Machine-learning estimates, not calculations

Hf5Si3 (10-10)/LaFeO3 (100) was studied in estimated r2SCAN+rVV10 (remark: this method failed a lab check: work of separation), where its interfacial work of separation equals 3.12 J m⁻².
NaNO3 (10-14)/CaGeN2 (100) was studied in estimated r2SCAN+rVV10, where its interfacial work of separation equals 0.77 J m⁻².
Ni3Se2 (01-12)/Co2FeAl (100) was studied in estimated r2SCAN+rVV10, where its interfacial work of separation equals 2.58 J m⁻².
Within estimated r2SCAN+rVV10, As (0001)/YGe3 (010) is found to have an interfacial work of separation of 1.56 J m⁻².